Calculated results with some random noise added

approximate HSE06 gives a complex of Cl substituting for C and the N interstitial at nearest-neighbour separation in 4H-SiC a ε(0/-1) referenced to the valence band edge of 3.11 eV.
approximate HSE06 predicts that a vacancy left by a missing O atom next to the Al_Zr substitutional defect in monoclinic ZrO2 in P21/c has a +2/+1 ionization level above the VBM of 0.99 eV.
approximate HSE06 gives the W_Hf-V_Hf complex in monoclinic HfO2 in P21/c (remark: W_Hf–v_Hf(+2) can rearrange into a lower defect; the host may rearrange around W_Hf–v_Hf(+2); a lower state of W_Hf–v_Hf(+2) may be missing; the host may rearrange around W_Hf–v_Hf(+1); W_Hf–v_Hf can rearrange into a lower defect) a transition level above valence band (+2/+1) of 0.57 eV.